Output of a DFT surrogate for possibly hypothetical materials.

Task: estimate the ML-r2SCAN with HSE06 band edges result for a missing Sn atom in tetragonal Sr₂SnSiP₄ in I4̄ (remark: further charges may be stable).
Answer: ε(+1/0) − Ev 0.83 eV